Rough figures, taken from calculations and perturbed at random

We ran approximate HSE06 on a vacancy on the As site beside Cu at a Ga site in zinc-blende GaAs (remark: the host may rearrange around Cu_Ga–v_As(-3)) and found that its (-1/-3) level measured from the valence band maximum is 1.5 eV.

We ran approximate HSE06 on the K_i defect immediately neighbouring the Al-on-Si substitution in α-quartz SiO2 and found that its pair binding energy for a Fermi level at mid-gap is 1.34 eV.

When one Mn atom in place of a host Ga atom with a single B atom replacing Ga as its nearest neighbour in wurtzite GaN is calculated with approximate HSE06, the defect-pair binding energy for B_Ga(0) + Mn_Ga(+2) → B_Ga–Mn_Ga(+2) is 0.02 eV.

When the As_Si-Sn_Ge complex in SiGe, ordered as zinc blende (the real alloy is random) is calculated with approximate HSE06 (remark: As_Si–Sn_Ge(+1) can rearrange into a lower defect; Sn_Ge(0) can rearrange into a lower defect), the charge-conserving binding energy for As_Si(+1) + Sn_Ge(0) → As_Si–Sn_Ge(+1) is 0.26 eV.

When the Mg_B substitutional defect directly beside a single C atom replacing N in bulk hexagonal BN is calculated with approximate HSE06 (remark: C_N–Mg_B(-2) has rearranged away from the named sites), the binding energy (positive if they attract) (Fermi level at mid-gap) is 0.5 eV.

When a vacant Hf site paired with one H atom in an interstitial position at nearest-neighbour distance in HfSiO4 in I41/amd is calculated with approximate HSE06 (remark: the host may rearrange around v_Hf–H_i(+1)), the binding energy of the pair in charge state +1 is 2.04 eV.

We ran approximate HSE06 on S on N's site next to Sc on Al's site in wurtzite AlN (remark: at or just beyond a band edge in HSE06) and found that its transition level above valence band (0/-1) is 5.5 eV.

We ran approximate HSE06 on F at an O site next to a Mg_Al substitution in α-Al2O3 in R-3c and found that its transition level for +1/0 relative to the VBM is -0.05 eV.

We ran approximate HSE06 on the Sc_Hf substitutional defect paired with the N_O substitutional defect at nearest-neighbour distance in HfZrO4 in Pc (an ordered alloy) and found that its complex binding energy for total charge 0 is 0.69 eV.

When B on the C site in 4H-SiC in P63mc is calculated with approximate HSE06, the +1/0 transition level relative to the CBM (downward) is 2.94 eV.

When N on O's site next to Sc on Hf's site in monoclinic HfO2 in P21/c is calculated with approximate HSE06, the +2/+1 level relative to the VBM is 1.49 eV.

When a nearest-neighbor pair of an extra, interstitial O atom and a Cl atom occupying an O site in monoclinic ZrO2 in P21/c is calculated with approximate HSE06, the ε(-1/-2) above the valence band maximum is 5.17 eV.

We ran approximate HSE06 on the As_Si substitutional defect and one C atom in place of a host Si atom on neighbouring sites in diamond cubic Si and found that its energy released by the reaction As_Si(+1) + C_Si(0) → As_Si–C_Si(+1) is -0.52 eV.

When a nearest-neighbor pair of an O_i interstitial and an oxygen interstitial in hexagonal La2O3 is calculated with approximate HSE06, the charge transition level (+2/0) below the conduction band minimum is 4.18 eV.

When a complex of a single Si atom replacing Ga and the Li_Ga substitutional defect at nearest-neighbour separation in monoclinic Ga2O3 is calculated with approximate HSE06, the complex binding energy for total charge 0 is 0.51 eV.

We ran approximate HSE06 on an empty Ge lattice site with the Al-on-Ge substitution as its nearest neighbour in germanium (remark: Al_Ge–v_Ge(-2) may not be converged) and found that its pair binding energy (Al_Ge(-1) + v_Ge(-1) → Al_Ge–v_Ge(-2)) is 0.69 eV.

When an As_B substitution paired with substitutional beryllium on the boron sublattice in cubic BAs in F-43m is calculated with approximate HSE06, the pair binding energy at total charge +1 is 0.68 eV.

When interstitially diffusing P with charge +3 in rhombohedral LiTaO3 is calculated with approximate r2SCAN, the migration enthalpy (within the (0 0 1) plane) is 3.71 eV.

We ran approximate r2SCAN on Mn(Ta) diffusing via V(Ta) in rock-salt TaC (remark: The lowest form has the vacancy as far from the guest as the definition allows, so they may repel, and be kept together only by the definition) and found that its energy barrier for diffusion (excluding formation) (in all three dimensions) is 5.09 eV.

When a complex of substitutional Sn on the Ga sublattice and Zn substituting for Ga in crystalline InGaZnO4, with Ga and Zn ordered in rows is calculated with approximate HSE06, the binding energy for all-neutral constituents is 2.85 eV.

When Ga(i) in the +3 charge state in In2O3 (bixbyite) is calculated with approximate HSE06, the activation energy for migration (in all three dimensions) is 0.55 eV.

When Al migration by the vacancy mechanism in TiN in Fm-3m (rock-salt, on Ti's site, paired with a vacancy of Ti) is calculated with approximate r2SCAN (remark: The lowest form has the vacancy as far from the guest as the definition allows, so they may repel, and be kept together only by the definition), the migration barrier (in all three dimensions) is 4.3 eV.

When O on P's site next to S on P's site in zinc-blende GaP is calculated with approximate HSE06 (remark: the host may rearrange around O_P–S_P(0)), the +2/0 charge-state transition energy above the VBM is 1.19 eV.

We ran approximate r2SCAN on Pd migration by the interstitial mechanism in InP in F-43m (zinc-blende, charge 0) and found that its energy barrier for diffusion (excluding formation) (in all three dimensions) is 0.51 eV.

We ran approximate HSE06 on the Li_Zn-N_O pair in B4 ZnO (remark: the host may rearrange around Li_Zn–N_O(+2)) and found that its CBM-referenced depth of ε(+2/-1) is 0.94 eV.

When an empty S lattice site immediately neighbouring Cl substituting for S in cubic ZnS is calculated with approximate HSE06 (remark: the host may rearrange around Cl_S–v_S(0); the host may rearrange around Cl_S–v_S(-1)), the location of ε(0/-1) above the valence band edge is 2.7 eV.

We ran approximate HSE06 on C substituting for N paired with Ti replacing a Si atom in β-Si3N4 and found that its +1/0 level, VBM-referenced is 1.7 eV.

When Ga substituting for Ge and substitutional Si on the Ge site on neighbouring sites in rutile GeO2 is calculated with approximate HSE06, the energy of the 0/-1 transition above the valence band top is 0.64 eV.

When F on O's site next to a vacancy of Sn in rutile SnO2 is calculated with approximate HSE06 (remark: F_O–v_Sn can rearrange into a lower defect; v_Sn can rearrange into a lower defect), the binding energy (positive if they attract) (F_O(+1) + v_Sn(-3) → F_O–v_Sn(-2)) is 2.61 eV.